Properties predicted by machine learning for possibly hypothetical materials.

ML-r2SCAN+rVV10 run on glassy As31Nb39Te30 (remark: a learned potential made the glass) finished: formation energy relative to the pure elements = -0.30 eV/atom
ML-r2SCAN+rVV10 run on amorphous Sb42P5Se33Te20 (remark: a learned potential made the glass) finished: formation energy relative to the pure elements = -0.08 eV/atom
ML-DFT-r2SCAN run on a-Co50Nb22Si17Hf11 (remark: a learned potential made the glass) finished: formation energy relative to the pure elements = -0.21 eV/atom
ML-r2SCAN+rVV10 run on glassy 71SnO2–21.3La2O3–7.7Ta2O5 (mol%) (remark: a learned potential made the glass) finished: formation energy relative to the pure elements = -2.57 eV/atom
ML-r2SCAN+rVV10 run on amorphous Co67La33 oxynitride with 5% N (remark: a learned potential made the glass) finished: formation energy relative to the pure elements = -2.36 eV/atom
ML-r2SCAN+rVV10 run on amorphous Hf70La30 oxynitride with 28% N (remark: a learned potential made the glass) finished: formation energy relative to the pure elements = -3.15 eV/atom
ML-DFT-r2SCAN run on amorphous Fe80W11Hf9 (remark: a learned potential made the glass) finished: formation energy relative to the pure elements = 0.17 eV/atom
ML-r2SCAN+rVV10 run on glassy Sb26Ga5Se69 (remark: a learned potential made the glass) finished: formation energy relative to the pure elements = -0.16 eV/atom
ML-r2SCAN+rVV10 run on glassy 84.4WO3–15.6La2O3 (mol%) (remark: a learned potential made the glass) finished: formation energy relative to the pure elements = -2.63 eV/atom
ML-DFT-r2SCAN run on a-Co54B39W7 (remark: a learned potential made the glass) finished: formation energy relative to the pure elements = -0.03 eV/atom
ML-DFT-r2SCAN run on a-Ni88B12 (remark: a learned potential made the glass) finished: formation energy relative to the pure elements = 0.05 eV/atom
ML-r2SCAN+rVV10 run on glassy 88.3HfO2-6.1Lu2O3-3.4La2O3-2.2Ta2O5 (mol%) (remark: a learned potential made the glass) finished: formation energy relative to the pure elements = -3.74 eV/atom
ML-r2SCAN+rVV10 run on amorphous Zn85Hf8Sn7 oxide (remark: a learned potential made the glass) finished: formation energy relative to the pure elements = -1.81 eV/atom
ML-r2SCAN+rVV10 run on glassy 73.5HfO2–18.4SiO2–8.1La2O3 (mol%) (remark: a learned potential made the glass) finished: formation energy relative to the pure elements = -3.62 eV/atom
ML-r2SCAN+rVV10 run on amorphous Hf86Zr14 oxynitride with 16% N (remark: a learned potential made the glass) finished: formation energy relative to the pure elements = -3.38 eV/atom
ML-DFT-r2SCAN run on amorphous Zr48Si25Ti18Co9 (remark: a learned potential made the glass) finished: formation energy relative to the pure elements = -0.41 eV/atom
ML-DFT-r2SCAN run on a-Zr69Co20Ti11 (remark: a learned potential made the glass) finished: formation energy relative to the pure elements = 0.01 eV/atom
ML-r2SCAN+rVV10 run on glassy 68.1Sc2O3-23.5TiO2-8.4SrO (mol%) (remark: a learned potential made the glass) finished: formation energy relative to the pure elements = -3.70 eV/atom
ML-r2SCAN+rVV10 run on glassy Si0.65Al0.3Y0.05O0.247N1.052 (remark: a learned potential made the glass) finished: formation energy relative to the pure elements = -1.53 eV/atom
ML-r2SCAN+rVV10 run on glassy La21Sc30Te49 (remark: a learned potential made the glass) finished: formation energy relative to the pure elements = -1.18 eV/atom
ML-r2SCAN+rVV10 run on glassy 57SiO2–41MgO–2TiO2 (mol%) (remark: a learned potential made the glass) finished: formation energy relative to the pure elements = -2.98 eV/atom
ML-r2SCAN+rVV10 run on glassy 62P2O5–25Y2O3–13Al2O3 (mol%) (remark: a learned potential made the glass) finished: formation energy relative to the pure elements = -2.91 eV/atom
ML-r2SCAN+rVV10 run on glassy 82.4SrO–17.6La2O3 (mol%) (remark: a learned potential made the glass) finished: formation energy relative to the pure elements = -3.11 eV/atom
ML-r2SCAN+rVV10 run on glassy La0.46Ti0.36B0.18O1.417N0.175 (remark: a learned potential made the glass) finished: formation energy relative to the pure elements = -3.25 eV/atom